Surrogate-model predictions

[ML-estimated HSE06] monoclinic ZrO2, interstitial Cl next to interstitial Cr: binding energy of the neutral pair = 1.02 eV
[surrogate HSE06] crystalline InGaZnO4, with Ga and Zn ordered in rows, Be on Zn's site next to a vacancy of In: fixed-charge binding energy for Be_Zn(0) + v_In(-3) → Be_Zn–v_In(-3) = 0.1 eV
[surrogate HSE06] 4H-SiC, substitutional B on the Si sublattice paired with a Fe atom at an interstitial site: binding energy (positive if they attract) (B_Si(-1) + Fe_i(+2) → B_Si–Fe_i(+1)) = 2.37 eV
[surrogate HSE06] bulk 2H-MoS2, Hf on Mo's site next to N on S's site: binding energy (positive if they attract) (Hf_Mo(-1) + N_S(-1) → Hf_Mo–N_S(-2)) = -0.01 eV
[ML-HSE06] HfZrO4 (space group Pc), Re on Zr's site next to Sr on Hf's site, an ordered alloy: complex binding energy, Re_Zr(-1) + Sr_Hf(-2) → Re_Zr–Sr_Hf(-3) = -0.05 eV
[ML-estimated HSE06] α-quartz SiO2, Ge on Si's site next to interstitial C: binding energy (positive if they attract) (Fermi level at mid-gap) = 0.55 eV
[surrogate HSE06] monoclinic HfO2, nearest-neighbour pair of an extra Li atom between lattice sites and Ta substituting for Hf: binding energy when E_F lies at the conduction band's bottom = 0.14 eV
[estimated HSE06] α-Al2O3, single Li atom replacing Al paired with Sn at a site normally held by Al at nearest-neighbour distance: equilibrium binding energy at the valence band's top = -0.23 eV
[estimated HSE06] bulk hexagonal BN, S substituting for N adjacent to Se substituting for N: binding energy (positive if they attract) (S_N(0) + Se_N(+1) → S_N–Se_N(+1)) = 0.1 eV
[ML-estimated HSE06] Ge-I, Ti on Ge's site next to a vacancy of Ge: binding energy, neutral complex from neutral partners = 0.82 eV
[estimated HSE06] SiGe, ordered as zinc blende (the real alloy is random), boron substituting for germanium next to a Ga_Ge substitution: binding energy (positive if they attract) (between neutral defects) = -0.29 eV
[ML-predicted DFT-HSE06] wurtzite GaN (space group P63mc), interstitial Cr next to interstitial vanadium (V, which isn't a vacancy): binding energy (positive if they attract) (Fermi level at the conduction band's bottom) = 1.36 eV